ML estimates (not calculations).

ML-DFT-r2SCAN gives TaMo₄(231) (I4/m) an E_surf of 3.29 J/m^2.
ML-DFT-r2SCAN gives CdAl₁₀O₁₆(0001) (R3m) an E_surf of 1.25 J/m^2.